AlTaO4 (aluminum tantalate) (Pnc2), substitutional Be impurity at the Al site; an ML model of the study of a defect (r2SCAN, against HSE06's band edges) (remark: further charges may be stable); defect's formation energy in mid-gap, under the growth that favours it 0.84 eV